Properties predicted by machine learning (not simulated directly).

Task: estimate the ML-r²SCAN result for Sc₂Rh₄Ir₂Si (I4/mmm).
Answer: R at λ = 450 nm 54.0 %

Task: estimate the ML-r²SCAN result for Co₂NiGe (I4/mmm).
Answer: R at λ = 450 nm 54.5 %

Q: What does ML-r²SCAN give for NiCuZn (P1)?
A: The R at λ = 450 nm is 53.3 %.

Q: What does ML-r²SCAN give for CaPd2Zn3 (P6/mmm)?
A: The R at λ = 450 nm is 46.8 %.

Task: estimate the ML-r²SCAN result for K₃LaIn₃Rh₄Au₃ (P4/mmm).
Answer: R at λ = 450 nm 45.2 %

Task: estimate the ML-r²SCAN result for Nb3Ge5 (C2).
Answer: R at λ = 450 nm 52.2 %

Task: estimate the ML-r2SCAN+rVV10 result for Cs₆Rb₆NbCu₃O₈ (P1).
Answer: R at λ = 450 nm 10.6 %

Task: estimate the ML-r²SCAN result for Ba₂Ca₄La₂ZnAg₄Ru (I4/mmm).
Answer: R at λ = 450 nm 49.4 %